Estimated by a model fitted to DFT

P-6m2 NbN(10-10) on Fd-3m NdPt2(111) / ML-estimated r²SCAN+rVV10 / work of separation: 2.43 J/m²
PdS(001) covered by ZrAl₃(001) / ML-estimated r²SCAN+rVV10 (remark: this method failed a lab check: work of separation) / work of separation: 2.73 J/m²
AlGaN₂(010) [wurtzite (10-10)] covered by TlI(010) / ML-estimated r²SCAN+rVV10 / work of separation: 0.81 J/m²
LaMg(100) covered by NdCd(100) / ML-estimated r²SCAN+rVV10 / work of separation: 2.09 J/m²
cubic GeTe(100) covered by RuAs₂(101) / ML-estimated r²SCAN+rVV10 / work of separation: 1.66 J/m²
IrF₃(0001) covered by MoP(0001) / ML-estimated r²SCAN+rVV10 (remark: this method failed a lab check: work of separation) / work of separation: 4.09 J/m²
TiW(111) [bcc (111)] covered by ErAs(100) / ML-estimated r²SCAN+rVV10 / work of separation: 2.5 J/m²
As₂Te₃(100) covered by PtTe₂(0001) / ML-estimated r²SCAN+rVV10 (remark: this method failed a lab check: work of separation) / work of separation: 0.24 J/m²
Rh(111) on a CeO₂(111) substrate / ML-estimated r²SCAN+rVV10 (remark: this method failed a lab check: a work of adhesion's change between two substrates) / work of separation: 1.68 J/m²
LiZnN(110) covered by rhombohedral Al₂O₃(011̄2) / ML-estimated r²SCAN+rVV10 / work of separation: 1.89 J/m²
Zn₂PN₃(100) covered by Mo₅Ge₃(101) / ML-estimated r²SCAN+rVV10 (remark: this method failed a lab check: work of separation) / work of separation: 2.06 J/m²
Imm2 Cu2SnTe3(101) on Pm-3m TiRe(110) / ML-estimated r²SCAN+rVV10 / work of separation: 2.77 J/m²
YPO₄(100) covered by Mo₂C(101) / ML-estimated r²SCAN+rVV10 (remark: this method failed a lab check: work of separation) / work of separation: 1.32 J/m²
Fm-3m HoTe(100) on Pnma NiGe(001) / ML-estimated r²SCAN+rVV10 / work of separation: 1.48 J/m²
BaPdS₂(110) covered by BaF₂(110) / ML-estimated r²SCAN+rVV10 / work of separation: 0.62 J/m²
I4/mcm Co2B(211) on Pm-3m YZn(100) / ML-estimated r²SCAN+rVV10 / work of separation: 4 J/m²